ML estimates for materials that may not exist.

[ML-DFT (r2SCAN)] gallium in gold at 700 K: free energy of solute segregation to grain boundaries = -0.29 eV
[ML-DFT (r2SCAN)] selenium in silver at 800 K: free energy of solute segregation to grain boundaries = -0.31 eV
[ML-DFT (r2SCAN)] niobium in aluminum at 900 K: free energy of solute segregation to grain boundaries = -0.36 eV
[ML-DFT (r2SCAN)] Be in Ir at 800 K: free energy of solute segregation to grain boundaries = -0.66 eV
[ML-DFT (r2SCAN)] germanium in copper at 550 K: free energy of solute segregation to grain boundaries = -0.39 eV
[ML-DFT (r2SCAN)] tellurium in palladium at 650 K: free energy of solute segregation to grain boundaries = -0.52 eV
[ML-DFT (r2SCAN)] mercury in palladium at 500 K: free energy of solute segregation to grain boundaries = -0.25 eV
[ML-DFT (r2SCAN)] tellurium in copper at 650 K: free energy of solute segregation to grain boundaries = -0.94 eV
[ML-DFT (r2SCAN)] Ru in Ni at 550 K: free energy of solute segregation to grain boundaries = -0.23 eV
[ML-DFT (r2SCAN)] scandium in aluminum at 550 K: free energy of solute segregation to grain boundaries = -0.38 eV
[ML-DFT (r2SCAN)] Hf in Ag at 900 K: free energy of solute segregation to grain boundaries = -0.08 eV
[ML-DFT (r2SCAN)] antimony in tungsten at 800 K: free energy of solute segregation to grain boundaries = -1.81 eV
[ML-DFT (r2SCAN)] boron in cobalt at 900 K: free energy of solute segregation to grain boundaries = -1.42 eV
[ML-DFT (r2SCAN)] iodine in nickel at 700 K: free energy of solute segregation to grain boundaries = -1.31 eV
[ML-DFT (r2SCAN)] hafnium in copper at 450 K: free energy of solute segregation to grain boundaries = -0.87 eV
[ML-DFT (r2SCAN)] bismuth in tantalum at 550 K: free energy of solute segregation to grain boundaries = -0.74 eV